LiLaO2 (I41/amd, #141); ML-r²SCAN; static dielectric constant 25.6
NaGa6AgBi3Ir3O26 (Cmmm, #65); ML-r2SCAN+U and HSE06; static dielectric constant 25.2
SrMgCd2Se3S (Pmc21, #26); ML-r2SCAN and r2SCAN+rVV10; static dielectric constant 10.1
Ba2ZnHfS5 (Cmc21, #36); ML-r²SCAN; static dielectric constant 22.2
CsPrS2 (R-3m, #166); ML-r2SCAN and r2SCAN+rVV10; static dielectric constant 12.4
PbSiF6 (C2/c, #15); ML-r²SCAN; static dielectric constant 15.1
Co2TaAsO6 (R-3); ML-r2SCAN+U and HSE06; static dielectric constant 27.7
Y2BeAlBO7 (P21, #4); ML-r²SCAN; static dielectric constant 11.8
Li8GeO3N2 (C2, #5); ML-r²SCAN; static dielectric constant 9.5
Na3Mg2Sn2Au5S8 (P-1, #2); ML-r2SCAN and HSE06; static dielectric constant 12.3
Ca2LaTaO6 (C2/m, #12); ML-r²SCAN; static dielectric constant 33.4
CaSiN2 (P41212, #92); ML-r²SCAN; static dielectric constant 13.8
NaNH2SO3 (P21/c, #14); ML-r²SCAN; static dielectric constant 4.88
Rb3VF6 (C2/m, #12); ML-r2SCAN+U and HSE06; static dielectric constant 6.6
Lu2Sc2GaAl3O12 (P-1, #2); ML-HSE06; static dielectric constant 16.7
RbLaZnTe3 (C2/m, #12); ML-r2SCAN and r2SCAN+rVV10; static dielectric constant 11.6
CrSi31O64 (C2); ML-HSE06; static dielectric constant 4.57
Ca2Ge (Pnma); ML-r²SCAN; static dielectric constant 24.9
KNa2Sc3GeO8 (Pm, #6); ML-HSE06; static dielectric constant 14.2
MgZnS2 (Pna21); ML-HSEsol; static dielectric constant 7.1
Ir2P3Te3 (R-3, #148); ML-HSEsol; static dielectric constant 18.9
Cs15BaSn4Sb3P8 (P-1, #2); ML-r2SCAN and r2SCAN+rVV10; static dielectric constant 11.4
CdMgSi2P4 (I-4, #82); ML-r2SCANh; static dielectric constant 10.5
Mg4ScTa2InO12 (Fdd2, #43); ML-r²SCAN; static dielectric constant 22.5
NiNbVO6 (C2/m, #12); ML-r²SCAN; static dielectric constant 27.0
BiAlS3 (Pnma, #62); ML-r²SCAN; static dielectric constant 27.0
BiNbO4 (P63); ML-r²SCAN; static dielectric constant 34.8
Ba2Si2PbSO10 (P21, #4); ML-r2SCAN, with HSE06's ε∞; static dielectric constant 12.1
KGe3NbO9 (P-6c2); ML-r²SCAN; static dielectric constant 10.0
BeZnPt4Se8 (P1, #1); ML-r²SCAN; static dielectric constant 17.1
Cu2HgSiO4 (Pmn21); ML-r²SCAN; static dielectric constant 13.8
GaAgTeSe6S (R-3m, #166); ML-r2SCAN and r2SCAN+rVV10; static dielectric constant 26.7